{"compound": "ZrCuBi", "space_group": "F-43m", "method": "ML-r²SCAN", "E_coh (SOC) [eV/atom]": 3.90}
{"compound": "Lu12IrO20", "space_group": "I23", "method": "ML-HSE", "optical index n": 2.01}
{"compound": "Ca6AgZn5", "space_group": "Cmmm", "method": "ML-r²SCAN", "average interband contribution to Im(ε) in the 800–2500 nm range": 13.1}
{"compound": "Hf2Zr4Si3C3", "space_group": "C2/c", "method": "ML-r²SCAN", "ρ_calc [g/cc]": 7.28}
{"compound": "GeAg3GaBi3", "space_group": "Pmm2", "method": "ML-r2SCAN+rVV10", "ρ_calc [g/cc]": 9.6}
{"compound": "Ra6ScTiAl3Co2", "space_group": "Cmmm", "method": "ML-r²SCAN", "rms electron group velocity at EF [×10⁵ m/s]": 2.29}
{"compound": "Y3Sc4VPt4Au12", "space_group": "P4/mmm", "method": "ML-r²SCAN", "elastic tensor component C44 [GPa]": 44.6}
{"compound": "In(OH)Se", "space_group": "P2_1/m", "method": "ML-r2SCAN shifted to the HSE06 gap", "589 nm absorption coefficient due to k-conserving transitions [per μm]": 0.4}
{"compound": "Re3Al2Pt3", "space_group": "Pmmm", "method": "ML-r²SCAN", "plasmonic figure of merit −ε′/ε″ at 633 nm": 0.00}
{"compound": "Sc2WO6", "space_group": "C2/c", "method": "ML-r²SCAN", "E_coh [eV/atom]": 6.89}
{"compound": "tungsten carbide-type TaN(10−10) with a Zr(0001) overlayer", "method": "ML-r2SCAN+rVV10", "remark": "this method failed a lab check", "work of adhesion Wad (at most 2γ_metal) [J m⁻²]": 3.88}
{"compound": "Na4NiF6", "space_group": "R-3c", "system": "at 300 K", "method": "ML-r2SCAN+U", "lattice thermal conductivity κL for 100 nm grains [W/(m·K)]": 1.92}